Surrogate-model predictions

Calculations on Ni2B(211) grown on BP(100) with ML-r2SCAN+rVV10 (remark: this method failed a lab check: work of separation) yield a W_sep of 3.68 J m⁻². With ML-r2SCAN+rVV10, we obtain for TiB(210) grown on Ti3Al(10-10) a W_sep of 4.2 J m⁻². Calculations on AuZn(110) grown on TaB(001) with ML-r2SCAN+rVV10 yield a W_sep of 3.3 J m⁻². Calculations on Co2MnGa(110) grown on MoSi2(001) with ML-r2SCAN+rVV10 yield a W_sep of 3.79 J m⁻². With ML-r2SCAN+rVV10, we obtain for Rh(111) grown on Fe3Al2Si4(001) a W_sep of 5.06 J m⁻². Calculations on Cu(111) grown on Ga3PO7(11-20) with ML-r2SCAN+rVV10 (remark: this method failed a lab check: work of separation) yield a W_sep of 1.89 J m⁻². Calculations on CoPt(101) grown on SnO2(110) with ML-r2SCAN+rVV10 (remark: this method failed a lab check: work of separation) yield a W_sep of 1.09 J m⁻². Calculations on Fm-3m BaF2(111) on P63/mmc AgCoO2(0001) with ML-r2SCAN+rVV10 yield a W_sep of 0.46 J m⁻². Calculations on TiN(001) on SrHfO3(001) (orthorhombic perovskite structure) with ML-r2SCAN+rVV10 (remark: this method failed a lab check: a work of adhesion's change between two substrates) yield a W_sep of 1.17 J m⁻². With ML-r2SCAN+rVV10, we obtain for P63/mmc V2GaC(0001) on R-3m PtTe(0001) a W_sep of 2.64 J m⁻². With ML-r2SCAN+rVV10, we obtain for W5Si3(100) grown on MgWO4(010) (remark: this method failed a lab check: work of separation) a W_sep of 1.36 J m⁻². Calculations on P63mc KSnAs(10-10) on P63/mmc BaAgP(10-10) with ML-r2SCAN+rVV10 yield a W_sep of 0.68 J m⁻². With ML-r2SCAN+rVV10, we obtain for P6/mmm ScB2(0001) on Fm-3m SrSe(100) (remark: this method failed a lab check: work of separation) a W_sep of 0.93 J m⁻². With ML-r2SCAN+rVV10, we obtain for Ti6O(10-10) grown on CaSb2O6(11-20) (remark: this method failed a lab check: work of separation) a W_sep of 5.27 J m⁻². With ML-r2SCAN+rVV10, we obtain for HoHg(110) grown on YMg(100) a W_sep of 2.13 J m⁻². With ML-r2SCAN+rVV10, we obtain for AlP(110) grown on RbF(100) a W_sep of 0.27 J m⁻². Calculations on YB2(10-10) grown on Cd(10-10) with ML-r2SCAN+rVV10 yield a W_sep of 2.34 J m⁻². With ML-r2SCAN+rVV10, we obtain for Ni(111) grown on YH2(111) a W_sep of 2.7 J m⁻². With ML-r2SCAN+rVV10, we obtain for FeCo(110) grown on RuSi(100) (remark: this method failed a lab check: work of separation) a W_sep of 3.73 J m⁻². With ML-r2SCAN+rVV10, we obtain for Zr5Te6(10-10) grown on SrZn2P2(0001) (remark: this method failed a lab check: work of separation) a W_sep of 0.64 J m⁻². With ML-r2SCAN+rVV10, we obtain for NiMnSb(111) grown on cubic ZrO2(111) (remark: this method failed a lab check: work of separation) a W_sep of 1.49 J m⁻². Calculations on Sr2Si(100) grown on AlInN2(010) [wurtzite (10-10)] with ML-r2SCAN+rVV10 yield a W_sep of 1.75 J m⁻². Calculations on C2/m TaSb2(001) on P63mc ZnO(11-20) with ML-r2SCAN+rVV10 (remark: this method failed a lab check: work of separation) yield a W_sep of 1.97 J m⁻². Calculations on PdCu3(100) grown on monoclinic BiVO4(010) with ML-r2SCAN+rVV10 (remark: this method failed a lab check: work of separation) yield a W_sep of 1.31 J m⁻². With ML-r2SCAN+rVV10, we obtain for the Ga-terminated Ti2GaC(0001) (211 MAX structure)–Cu3Au(111) interface (remark: this method has passed no lab check, and failed one on pairs that react) a W_sep of 2.85 J m⁻². With ML-r2SCAN+rVV10, we obtain for Co2Si(100) grown on MgTe2O5(010) (remark: this method failed a lab check: work of separation) a W_sep of 1.45 J m⁻². Calculations on MnAl(001) grown on TiTe2(0001) with ML-r2SCAN+rVV10 yield a W_sep of 1.42 J m⁻². With ML-r2SCAN+rVV10, we obtain for CaAg(001) grown on AlInN2(100) [wurtzite (11-20)] (remark: this method failed a lab check: work of separation) a W_sep of 1.98 J m⁻². With ML-r2SCAN+rVV10, we obtain for the V2C(110) (ζ-Fe2N structure)–Ga(010) interface (remark: this method has passed no lab check, and failed one on pairs that react) a W_sep of 3.29 J m⁻². With ML-r2SCAN+rVV10, we obtain for P6/mmm LaCu2(0001) on I41/amd ThCl4(100) (remark: this method failed a lab check: work of separation) a W_sep of 0.67 J m⁻². Calculations on PaIr3(100) grown on Pa(101) with ML-r2SCAN+rVV10 yield a W_sep of 6.16 J m⁻². With ML-r2SCAN+rVV10, we obtain for Pnma Ni3B(010) on C2/m HgCdO2(11-1) (remark: this method failed a lab check: work of separation) a W_sep of 2.21 J m⁻².